Surrogate-model predictions

crystal  functional  remark  work of separation W_sep [J/m²]
Pb(100) (Fm3̄m) on CoB(210) (Pnma)  ML-predicted r²SCAN+rVV10  -  1.8
Pt₃Sn(111)/Ta-terminated TaN(0001) (tungsten carbide structure)  ML-predicted r²SCAN+rVV10  this method has passed no lab check, and failed one on pairs that react  5.5
Fm-3m YB12(110) on Pnma GeSe(001)  ML-predicted r²SCAN+rVV10  this method failed a lab check: work of separation  1.2
HfN(100) (Fm3̄m) on WB(112) (I4₁/amd)  ML-predicted r²SCAN+rVV10  -  3.6
SnS₂(0001) (P3̄m1) on CaTe(100) (Fm3̄m)  ML-predicted r²SCAN+rVV10  -  0.3
TaNi₂(001) (I4/mmm) on NiSb(101̄0) (P6₃/mmc)  ML-predicted r²SCAN+rVV10  -  2.9